Neural-network predictions for real and hypothetical materials (not calculations).

- P-3m1 CaZn2As2(10-11) on R-3m RbLuO2(0001): ML-r²SCAN+rVV10 with HSE06 band edges valence band offset Ev(CaZn₂As₂) − Ev(RbLuO₂) -0.3 eV
- Cu₂ZnSnS₄(001) (I4̄)/Ba₂ZrS₄(001) (I4/mmm) interface: ML-r²SCAN+rVV10 with HSE06 band edges valence band offset Ev(Cu₂ZnSnS₄) − Ev(Ba₂ZrS₄) 0.8 eV
- P-3m1 ZrSe2(0001) on R-3c Al2O3(01-12), fit 2: ML-r²SCAN+rVV10 with HSE06 band edges valence band offset Ev(ZrSe₂) − Ev(Al₂O₃) 2.1 eV
- CaCd₂As₂(101̄1) (P3̄m1)/RuSi(110) (P2₁3) interface: ML-r²SCAN+rVV10 with HSE06 band edges valence band offset Ev(CaCd₂As₂) − Ev(RuSi) -0.2 eV
- Pnma Sr2Sn(001) on F-43m BAs(111)B: ML-r²SCAN+rVV10 with HSE06 band edges valence band offset Ev(Sr₂Sn) − Ev(BAs) 0.1 eV
- ZnS(110) (F4̄3m)/AgI(100) (F4̄3m) interface: ML-r²SCAN+rVV10 with HSE06 band edges valence band offset Ev(ZnS) − Ev(AgI) -0.8 eV
- 4H SiC(0001)A/Cu₂ZnSiS₄(110) (Pmn2₁) interface, lattice match 2: ML-r²SCAN+rVV10 with HSE06 band edges valence band offset Ev(SiC) − Ev(Cu₂ZnSiS₄) -0.5 eV
- P6322 BaAl2O4(0001) on Pnma BaCu2S2(001): ML-r²SCAN+rVV10 with HSE06 band edges valence band offset Ev(BaAl₂O₄) − Ev(BaCu₂S₂) -3.0 eV
- ZnS(110) (F4̄3m)/GaAs(110) (F4̄3m) interface: ML-r²SCAN+rVV10 with HSE06 band edges valence band offset Ev(ZnS) − Ev(GaAs) -1.6 eV
- Sb₂Se₃(100) (Pnma)/WSe₂(0001) (P6₃/mmc) interface: ML-r²SCAN+rVV10 with HSE06 band edges valence band offset Ev(Sb₂Se₃) − Ev(WSe₂) -0.4 eV
- AlGaAs₂(100) (P4̄m2) [zincblende (110)]/TiCoSb(110) (F4̄3m) interface: ML-r²SCAN+rVV10 with HSE06 band edges valence band offset Ev(AlGaAs₂) − Ev(TiCoSb) -0.3 eV
- I4/mmm Na4OI2(001) on C2/c BiVO4(11-1): ML-r²SCAN+rVV10 with HSE06 band edges valence band offset Ev(Na₄OI₂) − Ev(BiVO₄) 1.3 eV
- PbS(100) (Fm3̄m)/MoSe₂(0001) (P6₃/mmc) interface, lattice match 2: ML-r²SCAN+rVV10 with HSE06 band edges valence band offset Ev(PbS) − Ev(MoSe₂) 0.8 eV
- La₂O₂Se(0001) (P3̄m1)/SrF₂(111) (Fm3̄m) interface: ML-r²SCAN+rVV10 with HSE06 band edges valence band offset Ev(La₂O₂Se) − Ev(SrF₂) 4.7 eV
- Fm-3m KBr(100) on Cmc21 Si2N2O(010): ML-r²SCAN+rVV10 with HSE06 band edges valence band offset Ev(KBr) − Ev(Si₂N₂O) -0.4 eV
- TlCl(110) (Pm3̄m)/AlInAs₂(001) (P4̄m2) [zincblende (100)] interface: ML-r²SCAN+rVV10 with HSE06 band edges valence band offset Ev(TlCl) − Ev(AlInAs₂) -1.6 eV
- Cs₂PtCl₆(111) (Fm3̄m)/Cu₂CdSiS₄(010) (Pmn2₁) interface: ML-r²SCAN+rVV10 with HSE06 band edges valence band offset Ev(Cs₂PtCl₆) − Ev(Cu₂CdSiS₄) -1.8 eV
- RbI(110) (Fm3̄m)/BN(0001) (P6₃/mmc) interface: ML-r²SCAN+rVV10 with HSE06 band edges valence band offset Ev(RbI) − Ev(BN) 0.9 eV
- MgF₂(100) (P4₂/mnm)/AgAlSe₂(101) (I4̄2d) interface: ML-r²SCAN+rVV10 with HSE06 band edges valence band offset Ev(MgF₂) − Ev(AgAlSe₂) -5.7 eV
- ZrSe₂(0001) (P3̄m1)/InBO₃(101̄4) (R3̄c) interface: ML-r²SCAN+rVV10 with HSE06 band edges valence band offset Ev(ZrSe₂) − Ev(InBO₃) 2.2 eV
- LiCl(100) (Fm3̄m)/IrF₃(011̄2) (R3̄c) interface: ML-r²SCAN+rVV10 with HSE06 band edges valence band offset Ev(LiCl) − Ev(IrF₃) -1.6 eV
- Ba₃TiS₅(001) (I4/mcm)/BaMg₂P₂(101̄1) (P3̄m1) interface: ML-r²SCAN+rVV10 with HSE06 band edges valence band offset Ev(Ba₃TiS₅) − Ev(BaMg₂P₂) -0.2 eV
- Pb₂O₃(101̄) (P2₁/c)/CdS(100) (F4̄3m) interface, lattice match 2: ML-r²SCAN+rVV10 with HSE06 band edges valence band offset Ev(Pb₂O₃) − Ev(CdS) -0.3 eV
- MgI₂(0001) (P3̄m1)/HfZrO₄(001) (P1̄) [baddeleyite (001)] interface: ML-r²SCAN+rVV10 with HSE06 band edges valence band offset Ev(MgI₂) − Ev(HfZrO₄) 1.3 eV